These calculated values have been blurred a little, so none is exact.

The value we adopt for the approximate PBE0 (-/2-) charge transition level above the VBM of an Y-for-Ge substitution next to an Al-for-Ge substitution in alpha-quartz GeO2 (P3121) (remark: Al_Ge–Y_Ge can rearrange into a lower defect) is about 3.69 eV.
If approximate r2SCAN is used for S substituting for Ge at the interface between GaAs and the Ge(110) substrate (1.46×10¹⁴ per cm²) (remark: another sort of site lies lower), the resulting substitutional impurity energy in the second atomic plane of germanium, referenced to the principal interface site is 0.4 eV.
Here the complex binding energy (neutral pair from neutral constituents, > 0 is attractive) for an O-for-N substitution next to a Mn-for-Ga substitution in GaN is given by approximate HSE06 as 1.99 eV.
Approximate HSE06 + SOC puts the valence band offset of In0.5Al0.375Ga0.125P with respect to Al0.5Ga0.5As for the In0.5Al0.375Ga0.125P/AlxGa1−xAs (x = 0.5) heterojunction on a (001) GaAs substrate at -0.38 eV.
The conduction band offset of In0.875Ga0.125As0.5Sb0.5 with respect to GaSb that approximate HSE06 + SOC assigns to the GaSb/In0.875Ga0.125As0.5Sb0.5 heterojunction on a (001) GaSb substrate is about -0.6 eV.
As for the InxAl1−xP (x = 0.9375)/InxAl1−xAs (x = 0.625) heterojunction on a (001) InP substrate, the conduction band offset of In0.625Al0.375As with respect to In0.9375Al0.0625P with approximate HSE06 + SOC comes out at -0.05 eV.
For In0.4375Al0.0625Ga0.5As/Al0.6875Ga0.3125As0.5625P0.4375 on GaAs(001), we find the approximate HSE06 + SOC conduction band offset of Al0.6875Ga0.3125As0.5625P0.4375 with respect to In0.4375Al0.0625Ga0.5As to be 0.3 eV.
According to approximate r2SCAN, the shift in band alignment of InAs with respect to GaSb for the InAs/GaSb(001) heterostructure with an interfacial Sb atom replaced by N (1.33×10¹⁴ per cm²) equals about 0.1 eV.
The table lists the approximate r2SCAN grain boundary segregation free energy for Al with Mo in solid solution (750 K) as about -0.13 eV.
The predicted valence band offset of MoSe2 with respect to Mo0.5W0.5S2 for Mo0.5W0.5S2 on MoSe2 (remark: this method failed a lab check: barrier for holes), using approximate r2SCAN+rVV10 with HSE06 band edges, is 0.1 eV.
The entry for the InAs1−xSbx (x = 0.5)/AlSb heterojunction on a (001) InAs0.6875Sb0.3125 substrate records the approximate HSE06 + SOC conduction band offset of AlSb with respect to InAs0.5Sb0.5 as about 1.23 eV.
Density functional theory with approximate HSE06 puts the complex binding energy (EF at midgap, > 0 is attractive) for a Nb-for-Sn substitution next to a N-for-O substitution in tetragonal rutile SnO2 at 0.0 eV.
According to approximate r2SCAN+rVV10 with HSE06 band edges, the n-SBH for Zr3Te(100) deposited on TiCoSb(100) (remark: this method failed a lab check: a barrier's change between two metals on one substrate) equals 0.2 eV.
System: Ca in hcp Co at 450 K; functional: approximate r2SCAN; grain boundary segregation free energy: -1.6 eV.
Method: approximate r2SCAN+rVV10 with HSE06 band edges; property: conduction band offset of CaI2 with respect to PtSe2; structure: CaI2 on PtSe2; value: about 1.69 eV.
Approximate r2SCAN puts the lowest obtained energy ΔE_min at 3.57 Å defect spacing and charge 0, measured from the closest-pair configuration for a F-for-O substitution next to an Al-for-Hf substitution in baddeleyite-type HfO2 at about 0.39 eV.
